Machine-learning estimates for materials that may not exist (not first-principles results)

We ran ML-r2SCAN+rVV10 with HSE06 band edges on the cubic Mo(100)/tetragonal AgAlSe₂(101) interface (remark: this method failed a lab check) and found that its φBn is 0.77 eV.